cubic LaZn(110)/orthorhombic BaGeO₃(001) | ML-r2SCAN+rVV10 with HSE06 band edges (remark: this method failed a lab check) | electron injection barrier: 0.27 eV
RaNi₂Sn₂O₇ (I4/mmm) | ML-HSE06 hybrid DFT | predicted bandgap energy: 2.92 eV
Ca₂PdAs (Amm2) | ML-HSE06 hybrid DFT | predicted bandgap energy: 0.00 eV
Cs₂KTlPbF₉ (C2/c) | ML-r2SCAN meta-GGA | formation enthalpy: -2.56 eV per atom
amorphous Zr53Ti19Hf15La13 oxide | ML-r2SCAN meta-GGA (remark: a learned potential made the glass) | total dielectric constant (electronic + ionic): 23.9
Sr₄Hf₂Sn₂BiN₁₇ (P2₁) | ML-r2SCAN meta-GGA (remark: without LO-TO splitting) | highest optical phonon frequency at Γ: 1717 cm-1
SrAc₂ZrO₆ (Pm) | ML-r2SCAN meta-GGA | effective mass (holes): 2.69 m_e
Ti₈ON₃ (P2/m) | ML-r2SCAN meta-GGA | predicted bandgap energy: 0.00 eV
LiAgGa₂Te₄ (I4̄) | ML-r2SCAN+rVV10 | formation enthalpy: -0.50 eV per atom
SrMg₃ZrN₄ (I4₁/a), La_Sr | ML-r2SCAN with HSE06 band edges (remark: further charges may be stable) | E(0/+) - E_VBM: 3.13 eV
Pna21 ZnCl2(100) on Cmcm Ta3N5(001) | ML-r2SCAN+rVV10 with HSE06 band edges | valence-band offset (film minus the substrate): -1.91 eV
ζ-Fe2N-type W₂C(111) with an Al(001) overlayer | ML-r2SCAN+rVV10 (remark: this method failed a lab check) | work of interfacial separation per unit area: 3.21 J/m2
Ho₄Pt₃Ga (R3̄m), neutral V_Ga, Ga-rich limit | ML-r2SCAN meta-GGA | defect formation enthalpy ΔH_f: 1.11 eV
Mn2Zn2Ni5 (Fmmm) | ML-r2SCAN meta-GGA | predicted bandgap energy: 0.00 eV
Ba4Mg2B3C9O15As9 (R3) | ML-r2SCAN meta-GGA | electronic contribution to the dielectric constant from r2SCAN: 3.89
cubic TiW(110) [bcc (110)]/rhombohedral CaCN₂(011̄2) | ML-r2SCAN+rVV10 (remark: this method failed a lab check) | interface separation energy: 1.27 J/m2
cesium hexafluoroantimonate (R3̄), Fᵢ | ML-DD-RSH-CAM (remark: further charges may be stable) | E(−/0) - E_VBM: 6.29 eV
Zr-terminated orthorhombic perovskite-type CaZrO₃(010) with a Pt(111) overlayer | ML-r2SCAN+rVV10 with HSE06 band edges | electron injection barrier: 3.05 eV
NiInAl₂ (P4/mmm) | ML-GGA-PBEsol | resistivity ρ at 300 K: 7.6 uOhm cm
HfAs (P2₁3) | ML-r2SCAN meta-GGA | formation enthalpy: -1.00 eV per atom
a-SiO₂/a-HfO₂ heterostructure with a ternary oxide interlayer of 75 cation% Nb and 25 cation% Sn | ML-r2SCAN meta-GGA (remark: a learned potential made the glass; this method failed a lab check; the HfO2 is largely crystalline) | gate threshold voltage shift: -0.217 V
rutile-type MgF₂(110) with a Cr(110) overlayer | ML-r2SCAN+rVV10 with HSE06 band edges | electron injection barrier: 2.76 eV
zirconium (P6/mmm), isolated Co solute atom | ML-r2SCAN meta-GGA | ΔH_sol (elemental solute reference): 0.89 eV
TiSe on top of SiGe(110) | ML-r2SCAN meta-GGA | energy per unit interface area: 1.07 J/m2